Estimates from a network trained on simulations for real and hypothetical materials (not calculations).

Formula; Symmetry; Functional; Average speed of sound [km s⁻¹]
Li4CuZnSi2; P-6m2; ML-r²SCAN; 4.45
Sc10Sb3S3; P-62m; ML-r2SCAN+rVV10; 3.66
SnAs4Se7; P-3m1; ML-r2SCAN+rVV10; 2.36
Cr₂Ta₈W; C2/m; ML-r²SCAN; 2.34